Estimates for ideal, clean interfaces

Formula & Functional & Ideal work of separation [J/m²] \\
\hline
Ti$_5$Se$_4$ (110) (I4/m)/C (0001) (P6$_3$/mmc) & ML-estimated r2SCAN+rVV10 & 0.35 \\